Throughout this document, values are a machine-learned model's estimates of what the named functional would produce, not calculations or measurements. Some random noise has been added.

Question: For a vacancy of O next to F on O's site in HfZrO4 (Pc, an ordered alloy), what is the binding energy (positive if they attract) (between neutral defects) in surrogate HSE06? Answer: -0.1 eV.
According to surrogate HSE06, the Eb for neutral pair from neutral constituents (isolated defects minus complex) for a vacancy of Ge next to Pt on Ge's site in alpha-quartz GeO2 (P3121) equals 4.0 eV.
This section concerns the (Ag_i + W_B) complex in cubic boron arsenide (F-43m), whose E_b (neutral pair from neutral constituents, isolated defects minus complex) in surrogate HSE06 is about 2.7 eV.
Within the surrogate HSE06 approximation, the defect-defect binding energy for 1L-MoS2 containing calcium occupying one Mo site and a single hafnium atom replacing Mo as nearest neighbours (remark: all defects neutral) takes the value 1.2 eV.
For the binding energy E_b for neutral pair from neutral constituents (positive means attraction) for a vacancy of O next to Ca on Zr's site in ZrSiO4 (I41/amd), the surrogate HSE06 value is about 6.8 eV.
At the surrogate HSE06 level, the binding energy (positive if they attract) (between neutral defects) for Hf on In's site next to Li on In's site in CuAu-I ordered InGaAs2 (P-4m2, an ordered alloy) is 1.1 eV.
System: a boron–chromium defect pair (B_{Ga}–Cr_{i}) in zinc-blende GaAs (F-43m); functional: surrogate HSE06; Eb (neutral pair from neutral constituents, > 0 is attractive): 0.7 eV.
Surrogate HSE06 | N on C's site next to S on C's site in C (Fd-3m) | pair binding energy (positive if bound) for neutral defects | 4.0 eV
For interstitial Hf next to interstitial Na in α-Al2O3 (R-3c), we find the surrogate HSE06 pair binding energy for neutral defects (positive = bound) to be -0.3 eV.
For a system consisting of Pt on Si's site next to interstitial Na in beta-Si3N4 (P63/m), the surrogate HSE06 binding energy (positive if they attract) (between neutral defects) is about 4.7 eV.
Our surrogate HSE06 estimate of the binding energy E_b for neutral defects (> 0 is attractive) for a Na–Te defect pair (Na_i–Te_Se) in 2H-WSe2 is about 0.2 eV.
